Rough figures, taken from calculations and perturbed at random.

Approximate HSE06 + spin-orbit coupling electron barrier from the first layer into the second for the Ge0.25Si0.75/Si heterojunction on Si(110): -0.26 eV.
For the electron barrier from the first layer into the second for Si/Ge0.875Sn0.125 on Ge(110), the approximate HSE06 + spin-orbit coupling value is about 0.19 eV.
The table lists the approximate dielectric-dependent hybrid + spin-orbit coupling electron barrier from the first layer into the second for the β-In0.5Al1.5O3/β-Al0.75In0.5Ga0.75O3 heterojunction on β-Ga2O3(−201) as -1.0 eV.
As for the PbTi0.5Zr0.5O3/LaIn0.5Ga0.5O3 heterojunction on PrScO3(001) (remark: this method failed a lab check: barrier for electrons), the electron barrier from the first layer into the second with approximate dielectric-dependent hybrid + spin-orbit coupling comes out at 1.2 eV.
The approximate HSE06 + spin-orbit coupling electron barrier from the first layer into the second for the Mg0.1875Zn0.8125Se/ZnTe0.1875Se0.8125 heterojunction on GaAs(001) is about -0.18 eV.
If you need the electron barrier from the first layer into the second for the Cd0.375Zn0.625S/ZnSe heterojunction on Zn0.625Cd0.375S(110), approximate HSE06 + spin-orbit coupling gives 0.5 eV.
Our approximate HSE06 + spin-orbit coupling estimate of the electron barrier from the first layer into the second for the Ge0.96875Si0.03125/Sn0.03125Si0.96875 heterojunction on Si(001) is -0.20 eV.
